| Crystal | Symmetry | Method | Remark | Estimated VBM–CBM gap [eV] |
|---|---|---|---|---|
| Pr₈Zr₃Zn₃N₉ | R3m | ML-HSE06 | 4f levels left out | 0.00 |
| RbErMgO₃ | P2₁/m | ML-HSE06 | 4f levels left out | 4.89 |
| RuBa₂ | C2/m | ML-HSE06 | - | 0.00 |
| ZnBi₂Se₄ | P4₂/m | ML-G0W0 with spin-orbit coupling | - | 1.49 |